Estimated by a model fitted to DFT

theta-Al2O3, B on Al's site next to interstitial F by ML-estimated HSE06 => binding energy of the neutral pair 0.69 eV
wurtzite GaN [P63mc], complex of a Si atom occupying a Ga site and a V_Ga vacancy by estimated HSE06 => binding energy (positive if they attract) (Fermi level at mid-gap) 1 eV
4H-SiC [P63mc], substitutional silicon on the carbon sublattice beside chlorine in place of one silicon atom by ML-estimated HSE06 (remark: shallow levels aren't counted) => +3/+2 thermodynamic level (from VBM) 0.72 eV
polar orthorhombic HfO2, Mo on Hf's site next to Re on Hf's site by estimated HSE06 => binding energy when E_F lies at mid-gap 0.02 eV